Estimates for ideal, clean interfaces

formula; functional; remark; work of separation W_sep [J m⁻²]
trigonal MgI₂(011̄1) deposited on cubic LiCl(100); ML-estimated r2SCAN+rVV10; -; 0.2
Fm-3m Yb(100) on P63/mmc Nd(0001); ML-estimated r2SCAN+rVV10; -; 1.5
trigonal La₂O₃(011̄1) deposited on orthorhombic InS(010); ML-estimated r2SCAN+rVV10; -; 1.1
hexagonal Ta₄AlC₃(0001) deposited on trigonal CaZn₂P₂(0001); ML-estimated r2SCAN+rVV10; this method failed a lab check: work of separation; 2.6
cubic Cu₃Au(110) deposited on cubic PtSn₂(110); ML-estimated r2SCAN+rVV10; -; 2.2
tetragonal Zr₃Si(110) deposited on orthorhombic Pd₂B(101); ML-estimated r2SCAN+rVV10; -; 4.3
cubic HfIr₃(111) deposited on hexagonal TaGe₂(0001); ML-estimated r2SCAN+rVV10; -; 4.8
orthorhombic Mo₂C(101) deposited on cubic Rb₂Te(111); ML-estimated r2SCAN+rVV10; this method failed a lab check: work of separation; 0.7
Cmc21 Bi2GeO5(100) on P4/nmm SmSF(001); ML-estimated r2SCAN+rVV10; -; 1
cubic ScRh₃(100) deposited on hexagonal LaZn₅(0001); ML-estimated r2SCAN+rVV10; -; 4.1
tetragonal W₅Si₃(101) deposited on rhombohedral LiPb(011̄2); ML-estimated r2SCAN+rVV10; -; 1.8
Hf(0001) deposited on ZnTiO₃(101̄4); ML-estimated r2SCAN+rVV10; this method failed a lab check: a work of adhesion's change between two substrates; 2.9
I4/mcm Fe2B(001) on Cmcm TiSi2(010); ML-estimated r2SCAN+rVV10; -; 5
P-3m1 HfTe2(0001) on Fm-3m Cu(110); ML-estimated r2SCAN+rVV10; -; 1.1
Im-3m Mo(110) on I4/mmm Pt2Si(101); ML-estimated r2SCAN+rVV10; -; 3.9
Pnma Ni2Si(101) on R-3m NaN3(01-12); ML-estimated r2SCAN+rVV10; this method failed a lab check: work of separation; 0.6
cubic BP(110) deposited on orthorhombic NdGaO₃(100); ML-estimated r2SCAN+rVV10; -; 2.1
tetragonal TaO₂(100) deposited on hexagonal WS₂(0001); ML-estimated r2SCAN+rVV10; this method failed a lab check: work of separation; 0.2
orthorhombic CsPbBr₃(010) deposited on tetragonal InGaP₂(112) [zincblende (110)]; ML-estimated r2SCAN+rVV10; -; 0.5
Pm-3m ScAl3(100) on F-43m TbNiSb(100); ML-estimated r2SCAN+rVV10; this method failed a lab check: work of separation; 2.2
cubic HoNiSb(110) deposited on orthorhombic GeS(100); ML-estimated r2SCAN+rVV10; -; 1
orthorhombic LaAsTe(101) deposited on orthorhombic SrH₂(011); ML-estimated r2SCAN+rVV10; -; 0.9
Sb(0001) deposited on 4H-structured SiC(101̄0); ML-estimated r2SCAN+rVV10; this method failed its lab check; 1.3
rhombohedral Zr₃O(0001) deposited on orthorhombic GeS(100); ML-estimated r2SCAN+rVV10; this method failed a lab check: work of separation; 3
rhombohedral MoB₂(101̄4) deposited on orthorhombic ScGe₂(001); ML-estimated r2SCAN+rVV10; -; 2.5
cubic RbI(110) deposited on orthorhombic Ag₂BaSnS₄(001); ML-estimated r2SCAN+rVV10; -; 0.3
cubic Sc₃InN(100) deposited on tetragonal PaAs₂(001); ML-estimated r2SCAN+rVV10; -; 1.9
tetragonal Nb₃B₂(110) deposited on cubic LaNi₂(111); ML-estimated r2SCAN+rVV10; -; 3.4
tetragonal In(110) deposited on tetragonal Nb₅Te₄(100); ML-estimated r2SCAN+rVV10; -; 0.7
Fd-3m HfW2(111) on Pa-3 PdSb2(111); ML-estimated r2SCAN+rVV10; -; 4.3
I4/mmm In(001) on P21/m Zn3Mo2O9(001); ML-estimated r2SCAN+rVV10; this method failed a lab check: work of separation; 0.5
I-4 ZnAl2Te4(100) on P3121 BaZnO2(01-12); ML-estimated r2SCAN+rVV10; -; 0.5